A fitted model's guesses for real and hypothetical materials (not calculations):

With ML-r²SCAN+rVV10 with HSE06 band edges, we obtain for 1L MoSSe (Se side down)/VTe2 (remark: this method failed a lab check) a φ_Bn of 1.2 eV.